NaLaCd$_2$Ti$_4$O$_{12}$ (P$\bar{3}$m1, no. 164)
functional: ML-r²SCANh
remark: without LO-TO splitting
top optical phonon: 807 cm-1

Ti5WCrC5 (I4mm), (110) surface
functional: ML-r2SCAN
adsorption energy of H by r2SCAN: -1.0 eV

Cs$_2$Pb$_2$Cl$_5$F (Amm2, no. 38)
functional: ML-r²SCAN+rVV10
mean electron mass: 0.4 m_e

RePoF$_6$ (R$\bar{3}$m, no. 166)
functional: ML-r2SCAN
hole mass: 9 m_e

Nb$_6$Si$_{15}$HgMo$_{12}$ (I$\bar{4}$m2, no. 119)
functional: ML-r2SCAN
plasma frequency: 2.5 eV

amorphous lanthanum-arsenic-antimony (40 at.% La, 36 at.% As and 24 at.% Sb)
functional: ML-r²SCAN+rVV10
remark: a learned potential made the glass
density: 6.1 g/cm³

single-layer Sb$_2$Te$_3$ supported on TiSe$_2$
functional: ML-r²SCAN+rVV10
unrelaxed work of separation: 0.3 J/m²

amorphous P/Sn-doped SiO$_2$ (15 cation % P and 3 cation % Sn)
functional: ML-r²SCAN with HSE06's shift
remark: a learned potential made the glass; this method failed a lab check
estimated Tauc gap: 6.1 eV

CaIn$_2$Ga$_4$SnN$_8$ (P$\bar{4}$, no. 81), neutral N vacancy defect, N-rich chemical potentials
functional: ML-r2SCAN
defect formation energy: 1.2 eV

magnesium titanate (R$\bar{3}$, no. 148), Al-for-Mg substitution
functional: ML-HSE06
remark: further charges may be stable
transition level above valence band (+1/0): 4.4 eV

SrSnO$_3$/CaSnO$_3$, strained to SrZrO$_3$ (001)
functional: an ML model of a dielectric-dependent hybrid with spin–orbit coupling
remark: this method failed a lab check
hole barrier from the first layer into the second: 0.1 eV

InGaO$_3$(10$\bar{1}$2)/BeS(110)
functional: ML-r²SCAN+rVV10 with HSE06 band edges
valence offset (film less substrate): -2.1 eV